{"compound": "Ta2ReTc3O12", "space_group": "C2/m", "method": "ML-r2SCAN+rVV10", "position of the reflectivity dip [nm]": 485}
{"compound": "Al₄ZrCa", "space_group": "Cmcm", "method": "ML-r2SCAN", "reflectance at 650 nm [%]": 57.4}